| Compound | Space group | System | Method | Remark | Result |
|---|---|---|---|---|---|
| Ba-Ca-Ga compound Ba5CaGa4 | C2/m | (131) face | ML-DFT (PBEsol) | - | specific surface energy 0.43 J/m^2 |
| BInS2Se | Cmc2_1 | - | ML-DD-r2SCANH with spin-orbit coupling | - | predicted band gap 2.55 eV |
| Ag6O10Pt3SeTe | P-1 | - | ML-HSEsol | - | predicted band gap 1.33 eV |
| a-As32Ge13S12Se32Si11 | - | - | an ML model of a learned potential | - | ρ 3.75 g/cc |
| interface of AlPSb (Sb content 18.75%) with InAlAs (In content 56.25%) on a (110) InP substrate | - | - | ML-HSE06+SOC | this method failed a lab check | valence band discontinuity ΔEv (positive if higher in AlP0.8125Sb0.1875) -0.05 eV |
| Ag3F7Te | Cmc2_1 | V_Ag center, in the growth that favours it most | ML-r2SCAN with HSE06 band edges | further charges may be stable | formation energy ΔEf with the Fermi level at the center of the bandgap -0.40 eV |
| Ba-Sr-Ca compound BaSrCa5 | C2/c | - | ML-r2SCAN meta-GGA | - | intraband plasma frequency 1.81 eV |
| Zn0.25Mg0.75S0.75Se0.25/GaAs on In0.375Ga0.625As(001) | - | - | ML-HSE06+SOC | this method failed a lab check | conduction band discontinuity ΔEc (positive if higher in GaAs) -0.60 eV |
| cubic KMgF3(100) with a cubic ErAuSn(100) overlayer | - | - | ML-r2SCAN+rVV10 with HSE06 band edges | 4f levels left out | valence band discontinuity ΔEv (positive if higher in ErAuSn) 6.75 eV |
| Ca-Zr-Ag-Au compound CaZr3Ag4Au4 | R3m | - | ML-r2SCAN meta-GGA | - | predicted band gap 0.00 eV |
| ScHf2Co4Si4 | Immm | Si migration by the interstitial mechanism, path: the easiest | ML-r2SCAN on a learned potential's paths | - | migration energy ΔEm 1.33 eV |
| B4Cd2GeO28Si5Sr8 | P1 | - | ML-r2SCAN meta-GGA | - | optical permittivity ε_opt 3.00 |
| orthorhombic LaOS(111) with a face-centered cubic Ag(100) overlayer | - | - | ML-r2SCAN+rVV10 with HSE06 band edges | this method failed a lab check | Schottky barrier Φn 1.58 eV |
| Dy-Tm-Hg compound DyTm3Hg4 | Im-3m | - | ML-r2SCAN meta-GGA | - | formation energy per atom -0.55 eV atom⁻¹ |
| MgSn3Se4 (magnesium tin selenide) | P4/mmm | - | ML-r2SCAN+rVV10 | - | G 31.8 GPa |
| Mg4Mn3FeB16 | P6/mmm | - | ML-r2SCAN meta-GGA | - | incompressibility 185 GPa |
| NaFe2Si2 (sodium iron silicide) | I4/mmm | Fe_Si + Si_Fe antisite pair, charge: 0 | ML-r2SCAN meta-GGA | - | formation energy of a close antisite pair 1.86 eV |
| Pd(111) on Ta-ended Ta2N(0001) (ε-Fe2N structure) | - | - | ML-r2SCAN+rVV10 | this method failed a lab check | ideal work of separation 5.71 J/m^2 |
| Li8Zr7N12 (lithium zirconium nitride) | C2/m | V_N^{0} center, N-rich | ML-DFT-LDA | - | ΔEf 3.56 eV |
| La2NiO5 (lanthanum nickel oxide) | Pc | - | ML-r2SCAN meta-GGA | without LO-TO splitting | ω_max(Γ) 672 1/cm |
| O7PbSb2Si | Immm | - | ML-r2SCAN meta-GGA | - | predicted band gap 1.80 eV |
| MnO8P3 | C2/m | - | ML-PBEsol+U | - | optical permittivity ε_opt 2.83 |
| PtSi on InAlP2(001) | - | - | ML-r2SCAN meta-GGA | - | specific interfacial energy 0.70 J/m^2 |
| Ir alloyed with Ni (T = 600 K) | - | - | ML-r2SCAN meta-GGA | - | Gibbs energy of GB segregation -0.22 eV |
| melilite-type Ca2Ge2MgO7 | - | (001) face, from the bulk band edges | ML-r2SCAN meta-GGA | - | E_vac − E_VBM 4.26 eV |
| Ta-Nb-Co compound TaNbCo4 | Imm2 | - | ML-r2SCAN meta-GGA | - | G 91 GPa |
| interface of GaP with Si0.28125Ge0.65625Sn0.0625 on a (110) GaAs substrate | - | - | ML-HSE06+SOC | this method failed a lab check | valence band discontinuity ΔEv (positive if higher in GaP) -0.77 eV |
| Ti18Pt5Sn4 | Pm | - | ML-r2SCAN meta-GGA | - | formation energy per atom -0.58 eV atom⁻¹ |
| interface of β-Al1.25In0.25Ga0.5O3 with β-Al1.25In0.5Ga0.25O3 on a (010) β-In0.25Ga1.75O3 substrate | - | - | an ML model of a dielectric-dependent hybrid+SOC | this method failed a lab check | conduction band discontinuity ΔEc (positive if higher in β-Al1.25In0.5Ga0.25O3) -0.28 eV |
| cubic AlSb(111)A with a monoclinic GdNbO4(010) overlayer, coincidence cell 2 | - | - | ML-r2SCAN+rVV10 with HSE06 band edges | 4f levels left out | valence band discontinuity ΔEv (positive if higher in GdNbO4) -4.34 eV |
| Li4TiOsO6 (lithium titanium osmium oxide) | C2 | at 300 K | ML-r2SCAN meta-GGA | - | isotopically pure lattice thermal conductivity 3.6 W/m·K |
| RuAl(110) on Si2N2O(110) (sinoite structure) | - | - | ML-r2SCAN+rVV10 | this method failed a lab check | ideal work of separation 2.11 J/m^2 |